Compound & Symmetry & System & Theory & Remark & Defect formation enthalpy at mid-gap E$_{F}$ under the growth conditions most favourable to the defect [eV] \\
\hline
HfGeO4 & I41/a & interstitial H & an ML model of the study of a defect (r2SCAN, against HSE06's band edges) & further charges may be stable & 1.33 \\